Machine-learning estimates, not calculations

Co atom at an interstitial site carrying total charge +1 in SnO2 (P42/mnm) (rutile) was studied in surrogate r2SCAN, where its migration barrier equals 0.51 eV. Within ML-HSE06, the S_C substitutional defect and the Ag_C substitutional defect side by side in diamond is found to have a binding energy (positive if they attract) (between neutral defects) of 6.8 eV. A Hf interstitial next to interstitial N in monoclinic HfO2 was studied in surrogate HSE06, where its binding energy, neutral complex from neutral partners equals 6.2 eV. A complex of silver substituting for silicon and antimony replacing a silicon atom in silicon was studied in ML-HSE06, where its fixed-charge binding energy (q = -1) equals 1.09 eV. Within ML-predicted HSE06, an interstitial N atom paired with H at an interstitial site at nearest-neighbour distance in wurtzite AlN (P63mc) (remark: shallow levels aren't counted) is found to have a +2/+1 charge-state transition energy above the VBM of 0.83 eV. A complex of a Li atom occupying an In site and a F_i interstitial in bixbyite In2O3 was studied in ML-HSE06, where its binding energy of the -1 complex equals 1.06 eV. Within ML-predicted HSE06, the B_Si-O_i pair in α-quartz SiO2 (P3221) is found to have a reaction energy gain for B_Si(-1) + O_i(0) → B_Si–O_i(-1) of 0.64 eV. Within ML-predicted HSE06, As on Ga's site next to Cd on Ga's site in zinc-blende GaAs is found to have a pair binding energy (As_Ga(0) + Cd_Ga(-1) → As_Ga–Cd_Ga(-1)) of 0.1 eV.